Machine-learning estimates for materials that may not exist:

According to ML-r²SCAN+rVV10 with HSE06 band edges, a film of CuPd(110) on CdF2(110) (fluorite type) has a Schottky barrier to the conduction band of 1.09 eV.
At the ML-r²SCAN+rVV10 with HSE06 band edges level, a film of Pd(001) on SnO2(110) (rutile type) shows a Schottky barrier to the conduction band of 0.16 eV.
At the ML-r²SCAN+rVV10 with HSE06 band edges level, Pb(111) on YAlO3(010) (orthorhombic perovskite structure) shows a Schottky barrier to the conduction band of 3.70 eV.
According to ML-r²SCAN+rVV10 with HSE06 band edges, a film of Pb(001) on LaOBr(001) (matlockite type) has a Schottky barrier to the conduction band of 1.29 eV.
At the ML-r²SCAN+rVV10 with HSE06 band edges level, a film of Al(111) on GeO2(110) (rutile structure) shows a Schottky barrier to the conduction band of 0.43 eV.
According to ML-r²SCAN+rVV10 with HSE06 band edges, a film of In(101) on GeO2(101) (rutile structure) has a Schottky barrier to the conduction band of 0.54 eV.
According to ML-r²SCAN+rVV10 with HSE06 band edges, a film of TiN(001) on SnO2-terminated BaSnO3(001) (cubic perovskite type) has a Schottky barrier to the conduction band of -0.70 eV.
At the ML-r²SCAN+rVV10 with HSE06 band edges level, CuAu(101) on ZrO2(110) (polar orthorhombic hafnia structure) shows a Schottky barrier to the conduction band of 2.48 eV.
According to ML-r²SCAN+rVV10 with HSE06 band edges, Pt(001) on Ta3N5(011) (pseudobrookite structure) has a Schottky barrier to the conduction band of 0.59 eV.
According to ML-r²SCAN+rVV10 with HSE06 band edges, a film of Ni(001) on LaOBr(001) (matlockite type) has a Schottky barrier to the conduction band of 1.42 eV.
At the ML-r²SCAN+rVV10 with HSE06 band edges level, Al3Sc(111) on BN(0001) (layered boron nitride structure) shows a Schottky barrier to the conduction band of 3.18 eV.
At the ML-r²SCAN+rVV10 with HSE06 band edges level, a film of Pb(001) on Sr-terminated SrHfO3(010) (orthorhombic perovskite type) shows a Schottky barrier to the conduction band of 2.82 eV.
At the ML-r²SCAN+rVV10 with HSE06 band edges level, a film of Ni(111) on YAlO3(001) (orthorhombic perovskite type) shows a Schottky barrier to the conduction band of 3.55 eV.
According to ML-r²SCAN+rVV10 with HSE06 band edges, a film of Cd(0001) on LaGaO3(120) (orthorhombic perovskite type) has a Schottky barrier to the conduction band of 2.04 eV.
At the ML-r²SCAN+rVV10 with HSE06 band edges level, a film of Ta(110) on AlN(11−20) (wurtzite type) shows a Schottky barrier to the conduction band of 2.52 eV.
According to ML-r²SCAN+rVV10 with HSE06 band edges, Na(110) on KBr(110) (rock salt structure) has a Schottky barrier to the conduction band of 0.94 eV.
At the ML-r²SCAN+rVV10 with HSE06 band edges level, a film of Al(001) on SiO2(111) (α-cristobalite structure) shows a Schottky barrier to the conduction band of 4.20 eV.
At the ML-r²SCAN+rVV10 with HSE06 band edges level, a film of RuAl(110) on YF3(111) (β-YF3 type) shows a Schottky barrier to the conduction band of 3.97 eV.
At the ML-r²SCAN+rVV10 with HSE06 band edges level, a film of CuPd(110) on SrMoO4(112) (scheelite type) shows a Schottky barrier to the conduction band of 1.37 eV.
At the ML-r²SCAN+rVV10 with HSE06 band edges level, a film of Os(0001) on LaScO3(001) (orthorhombic perovskite type) shows a Schottky barrier to the conduction band of 2.51 eV.
According to ML-r²SCAN+rVV10 with HSE06 band edges, a film of Fe(110) on ZrO2(001) (baddeleyite structure) has a Schottky barrier to the conduction band of 1.22 eV.
According to ML-r²SCAN+rVV10 with HSE06 band edges, a film of CuAu(101) on SrF2(111) (fluorite type) has a Schottky barrier to the conduction band of 3.95 eV.
According to ML-r²SCAN+rVV10 with HSE06 band edges, a film of Zn(0001) on LaScO3(010) (orthorhombic perovskite type) has a Schottky barrier to the conduction band of 2.55 eV.
According to ML-r²SCAN+rVV10 with HSE06 band edges, a film of Ba(110) on BaF2(110) (fluorite type) has a Schottky barrier to the conduction band of 1.22 eV.
At the ML-r²SCAN+rVV10 with HSE06 band edges level, a film of Cu3Au(111) on HfSiO4(100) (zircon type) shows a Schottky barrier to the conduction band of 2.75 eV.
At the ML-r²SCAN+rVV10 with HSE06 band edges level, Mo(110) on BeO(11−20) (wurtzite structure) shows a Schottky barrier to the conduction band of 4.96 eV.
According to ML-r²SCAN+rVV10 with HSE06 band edges, Cr(110) on BeO(11−20) (wurtzite structure) has a Schottky barrier to the conduction band of 4.85 eV.
At the ML-r²SCAN+rVV10 with HSE06 band edges level, Pb(111) on LaOCl(001) (matlockite structure) shows a Schottky barrier to the conduction band of 1.47 eV.
According to ML-r²SCAN+rVV10 with HSE06 band edges, a film of Na(110) on Nb2O5(111) (B-type pentoxide type) has a Schottky barrier to the conduction band of 0.21 eV.
According to ML-r²SCAN+rVV10 with HSE06 band edges, a film of Ti(0001) on Sc2Si2O7(111) (thortveitite type) has a Schottky barrier to the conduction band of 1.60 eV.
According to ML-r²SCAN+rVV10 with HSE06 band edges, Al3Sc(111) on MgO(110) (rock salt structure) has a Schottky barrier to the conduction band of 2.37 eV.
At the ML-r²SCAN+rVV10 with HSE06 band edges level, a film of Rh(111) on SiC(10−10) (4H structure) shows a Schottky barrier to the conduction band of 1.89 eV.